Approximate values from a learned model for possibly hypothetical materials.

ML-r2SCAN meta-GGA predicts that ZnCoO2 (P4/n) has an energy of formation of -1.34 eV per atom. ML-r2SCAN+U gives CuPdV₂O₈ (P3̄m1, trigonal) a mean electron mass of 6.8 electron masses. ML-r2SCAN+rVV10 predicts that monoclinic niobium diantimonide (101̄) deposited on tetragonal copper aluminum disulfide (110) (remark: this method failed a lab check) has a work of separation of 0.43 J/m². ML-r2SCAN with HSE06 band edges predicts that zinc oxide (101̄0) covered by HfGa₂ (remark: this method failed a lab check) has an electron barrier of -0.42 eV. ML-r2SCAN meta-GGA gives Mg₄BiAg₃ (P2₁, monoclinic) a bulk modulus of 57 GPa. ML-r2SCAN meta-GGA gives Pd3Ni2Pt4 (C2/m) a shear modulus of 74 GPa. an ML model of a dielectric-dependent hybrid + spin-orbit coupling predicts that a β-AlₓIn₁₋ₓGaO₃ (x = 0.75)/β-(AlₓGa₁₋ₓ)₂O₃ (x = 0.625) heterostructure, pseudomorphic on β-Al₀.₇₅In₀.₅Ga₀.₇₅O₃(010) (remark: this method failed a lab check) has an electron barrier from the first layer into the second of 0.69 eV. ML-r2SCAN meta-GGA gives a neutral Cu vacancy in PdCuZn3 (I4mm) (Cu-rich) a defect formation energy of 0.59 eV. ML-r2SCAN+rVV10 predicts that monolayer SnSe on TaC(100) has a unrelaxed work of separation of 0.85 J/m². ML-r2SCAN meta-GGA gives the Zr₄Zn₂N(110) surface (Fd3̄m, cubic) a work function of 3.52 eV. ML-r2SCAN+rVV10 with HSE06 band edges gives titanium(0001) in contact with cadmium fluoride (111) an electron barrier of 0.24 eV. ML-r2SCAN with HSE06 band edges gives the N_{O} defect in Rb₄Ra₃Li₈Ti₃O₁₅ (P1̄, triclinic) (remark: further charges may be stable) a transition level above valence band (0/-1) of 2.14 eV. ML-r2SCAN+rVV10 with HSE06 band edges gives P-3m1 Sb2Te(0001) on F-43m GaP(110) (remark: this method failed a lab check) an electron barrier of 1.33 eV. ML-r2SCAN meta-GGA predicts that Al₂ZrO₅ (P1̄, triclinic) has a mean lattice thermal conductivity with one isotope of each element at 300 K by the Boltzmann equation in r2SCAN of 8.8 W/(m K). ML-r2SCAN+rVV10 predicts that amorphous La51Si49 oxide (remark: a learned potential made the glass) has a density of 4.71 g/cm³. ML-r2SCAN+rVV10 with HSE06 band edges predicts that tetragonal Rb₂HgO₂(110) covered by orthorhombic titanium monosilicide (001) (remark: this method failed a lab check) has an electron barrier of 0.57 eV. ML-r2SCANh gives Ag₂CdSiTe₄ (I4̄2m, tetragonal) (remark: without LO-TO splitting) a top optical phonon of 349 cm⁻¹. ML-r2SCAN meta-GGA gives Sr₆CaHf(BO₃)₆ (R3̄, rhombohedral) a mean linear thermal expansion at 300 K of 11.4 ppm/K. ML-HSE06 + spin-orbit coupling gives an InₓGa₁₋ₓAs (x = 0.625)/Al₀.₆₈₇₅Ga₀.₃₁₂₅As₀.₅₆₂₅Sb₀.₄₃₇₅ heterostructure, pseudomorphic on In₀.₈₇₅Al₀.₁₂₅As(001) (remark: this method failed a lab check) a hole barrier from the first layer into the second of -0.04 eV. ML-DD-r2SCANH predicts that Na₂Zr₄O₉ (P3̄c1, trigonal) has a predicted band gap of 7.20 eV. ML-r2SCAN+rVV10 with HSE06 band edges gives the triclinic In₄Sn₃O₁₂(001)/cubic boron nitride (110) heterojunction a valence offset (film less substrate) of -1.35 eV. ML-r2SCAN meta-GGA predicts that Li₂CdGeO₄ (I4̄2m, tetragonal) has an energy of formation of -1.92 eV per atom. ML-r2SCAN meta-GGA gives Ti3Si3C13N2 (R-3m) a bulk modulus of 182 GPa. ML-r2SCAN+rVV10 gives the Rh₄Ga₂SnMg(113) surface (P4/mmm, tetragonal) a work function of 4.46 eV.